Estimates only: a machine-learned model predicted what each named method would give, and no value below is a calculation or measurement. Some random noise has been added.

System: an extra Cl atom between lattice sites at the interface that Si(111) forms with Cr (remark: an idealized interface); functional: estimated r2SCAN; dopant segregation energy (positive if the dopant prefers the semiconductor interior to every interface site): -3.19 eV.
The minimum segregation energy (interface minus semiconductor interior, at the most favourable site) for a substitutional Ga atom at the boundary between Si(001) and a film of amorphous Zr0.9Al0.1O1.95 (remark: an idealized interface; a learned potential made the glass), according to estimated r2SCAN, is about -0.02 eV.
At the estimated r2SCAN level, the segregation energy (negative when the best interface site is more stable than a site inside the semiconductor) for SrSi on Ge(001) with Zn occupying one Ge site at the interface (remark: an idealized interface) is -0.9 eV.
Going by estimated r2SCAN, the dopant segregation energy for interstitial Na at the Si(111) face beneath a layer of Ta3Sn (remark: an idealized interface) should be -1.5 eV.
Note that the estimated r2SCAN interfacial segregation energy for an extra Pt atom between lattice sites in the interfacial region of Sc/Si(001) (remark: an idealized interface) is -3.8 eV.
Within estimated r2SCAN, the segregation energy per atom (most stable interface position minus a position inside the semiconductor) for an interstitial Mo atom at the boundary between Si(001) and a film of amorphous TaYO4 (remark: an idealized interface; a learned potential made the glass) comes to 0.0 eV.
Estimated r2SCAN puts the interface segregation energy (referenced to the dopant inside the semiconductor, negative if the best interface site attracts it) for Na at an interstitial site at the interface that Si(110) forms with Pt3In (remark: an idealized interface) at -1.6 eV.
With the estimated r2SCAN functional, the interface segregation energy for interstitial Ag placed at the NbGe2 (CrSi2 type)-on-Si(110) interface (remark: an idealized interface) works out to -2.4 eV.
Estimated interfacial segregation energy for B at a site normally held by Ge in the interfacial region of Y2Au (relaxed from COD 2018284)/Ge(001) (remark: an idealized interface) (estimated r2SCAN): -0.7 eV.
Here the interface segregation energy for Te on the Si sublattice at the Si(001) face beneath a layer of Sb (arsenic type) (remark: an idealized interface) is given by estimated r2SCAN as about -0.76 eV.
Note on H at an interstitial site at the junction of Pt and Si(111) (remark: an idealized interface): minimum segregation energy (interface minus semiconductor interior, at the most favourable site) with estimated r2SCAN is -1.5 eV.
Density functional theory with estimated r2SCAN puts the segregation energy (best interface site versus semiconductor bulk, negative values favour pile-up) for the Ni2Si/SiGe(110) heterointerface hosting interstitial vanadium (remark: an idealized interface) at -2.3 eV.
In the case of Ni at an interstitial site in the interfacial region of Yb3Ge5/Ge(111) (remark: an idealized interface), the dopant segregation energy (best interface site relative to the semiconductor interior, negative if the interface is preferred) from estimated r2SCAN is -2.2 eV.
The energy of segregation (dopant at the optimal interface site minus dopant in the semiconductor) for one W atom in an interstitial position at the boundary between Si(001) and a film of Mg (remark: an idealized interface), according to estimated r2SCAN, is -1.39 eV.
Modelling one Mn atom in an interstitial position at the interface between ZrNi2Ga and Ge(110) (remark: an idealized interface) with estimated r2SCAN, one finds that the interfacial segregation energy is -2.6 eV.
